2L-CdAl2Te4 was studied in ML-r²SCAN+rVV10 (remark: this method failed a lab check), where its work of adhesion equals 0.25 J m-2. Within ML-r²SCAN+rVV10, bismuth oxybromide monolayer on an aluminum(111) electrode is found to have an unrelaxed work of separation W_sep of 0.3 J m-2. Within ML-r2SCAN meta-GGA, Al7GaN8 in Cm (remark: without LO-TO splitting) is found to have a highest Γ-point phonon frequency of 768 cm-1. P4/nmm AgLaOS(102) on P63/mmc Ti2AlC(0001) was studied in ML-r²SCAN+rVV10 (remark: this method failed a lab check), where its interfacial work of separation equals 3.0 J m-2. Within ML-r²SCAN with HSE06 band edges, cobalt incorporated on the zinc sublattice (CoZn) in TaZnO3F in P-1 (remark: further charges may be stable) is found to have a (0/1+) charge transition level above the VBM of 2.1 eV. Within ML-HSE06+D3, MgTlNi5As5 in P-1 is found to have a formation energy of -0.3 eV/atom. Fdd2 Sr3P4(010) on I4/mmm Dy2O2Te(101), fit 2 was studied in ML-r²SCAN+rVV10 with HSE06 band edges (remark: 4f levels left out), where its valence band offset Ev(Sr3P4) − Ev(Dy2O2Te) equals 0.2 eV. In3Sc5Ca in P63/mcm was studied in ML-r2SCAN meta-GGA, where its predicted bandgap equals 0.0 eV. the bismuth trifluoride (101) (Pnma)/neodymium aluminate (10-14) (R-3c) heterojunction, lattice match 2 was studied in ML-r²SCAN+rVV10 with HSE06 band edges (remark: 4f levels left out), where its valence band offset Ev(BiF3) − Ev(NdAlO3) equals -1.6 eV. YO_x-inserted amorphous SiO2/HfO2 at a cation dose of 3.6×10¹⁴ cm⁻² was studied in ML-r2SCAN meta-GGA (remark: a learned potential made the glass; this method failed a lab check; the HfO2 is largely crystalline), where its Vth shift equals -0.39 V. Cd2CaP2 in P-3m1 was studied in ML-HSE06 hybrid DFT, where its optical dielectric constant equals 9. W2AlLiO8 in P-1 was studied in ML-r2SCAN meta-GGA (remark: without LO-TO splitting), where its highest Γ-point phonon frequency equals 991 cm-1. Phosphorus incorporated on the silicon sublattice (PSi) in CdCu2SiSe4 in Pmn21 was studied in ML-HSE06 hybrid DFT (remark: further charges may be stable), where its (0/1+) charge transition level above the VBM equals 1.1 eV. the YAg(100) (Pm-3m)/scandium fluoride (100) (Pm-3m) interface was studied in ML-r²SCAN+rVV10 with HSE06 band edges (remark: this method failed a lab check), where its barrier height ΦBn equals 1.1 eV. bismuth oxybromide monolayer on a cadmium(10-10) electrode was studied in ML-r²SCAN+rVV10 with HSE06 band edges (remark: this method failed a lab check), where its barrier height ΦBn equals -0.4 eV. C on P's site in BaZn2P2 in Pnma was studied in ML-HSE06 hybrid DFT (remark: further charges may be stable), where its (1-/0) charge transition level above the VBM equals 0.0 eV.